Estimates for ideal, clean interfaces

{"formula": "AgYTe2 (100)/AlInAs2 (112) [zincblende (110)]", "xc": "surrogate r2SCAN+rVV10", "ideal work of separation [J/m²]": 0.41}
{"formula": "magnesium (10-11)/platinum (111)", "xc": "surrogate r2SCAN+rVV10", "ideal work of separation [J/m²]": 3.87}
{"formula": "Ta2Ni (211)/dimolybdenum nitride (101)", "xc": "surrogate r2SCAN+rVV10", "ideal work of separation [J/m²]": 5.81}
{"formula": "I-42d CaGeN2(101) on P-3m1 Hf2N2S(0001)", "xc": "surrogate r2SCAN+rVV10", "ideal work of separation [J/m²]": 1.49}
{"formula": "Fd-3m Pd13Te3(111) on Pm-3m NiAl(110)", "xc": "surrogate r2SCAN+rVV10", "ideal work of separation [J/m²]": 3.15}
{"formula": "P63/mcm Hf5Si3(0001) on P63/mmc Cr2AlC(0001)", "xc": "surrogate r2SCAN+rVV10", "ideal work of separation [J/m²]": 4.92}
{"formula": "dicobalt boride (101)/PtTe (0001)", "xc": "surrogate r2SCAN+rVV10", "ideal work of separation [J/m²]": 1.69}
{"formula": "potassium chloride (100)/bismuth oxyiodide (001)", "xc": "surrogate r2SCAN+rVV10", "ideal work of separation [J/m²]": 0.18}
{"formula": "iridium (100)/titanium(III) oxide (11-20)", "xc": "surrogate r2SCAN+rVV10", "ideal work of separation [J/m²]": 3.12}
{"formula": "cobalt aluminide (110)/sodium bromide (100)", "xc": "surrogate r2SCAN+rVV10", "remark": "this method failed a lab check: work of separation", "ideal work of separation [J/m²]": 0.32}
{"formula": "LuPd (110)/scandium(III) selenide (001)", "xc": "surrogate r2SCAN+rVV10", "remark": "this method failed a lab check: work of separation", "ideal work of separation [J/m²]": 1.31}
{"formula": "Hf3Ge (110)/zinc thiogallate (100)", "xc": "surrogate r2SCAN+rVV10", "remark": "this method failed a lab check: work of separation", "ideal work of separation [J/m²]": 2.63}
{"formula": "Pd3Sn (100)/lanthanum copper oxysulfide (102)", "xc": "surrogate r2SCAN+rVV10", "remark": "this method failed a lab check: work of separation", "ideal work of separation [J/m²]": 1.67}
{"formula": "Cu3Au (111) on a rhombohedral perovskite-type lanthanum aluminate (10−14) substrate", "xc": "surrogate r2SCAN+rVV10", "remark": "this method failed a lab check: a work of adhesion's change between two substrates", "ideal work of separation [J/m²]": 1.08}
{"formula": "SrTl (111)/osmium (0001)", "xc": "surrogate r2SCAN+rVV10", "ideal work of separation [J/m²]": 2.59}
{"formula": "Pt3Sn (111) on a V-terminated cubic perovskite-type SrVO3 (001) substrate", "xc": "surrogate r2SCAN+rVV10", "remark": "this method has passed no lab check, and failed one on pairs that react", "ideal work of separation [J/m²]": 1.2}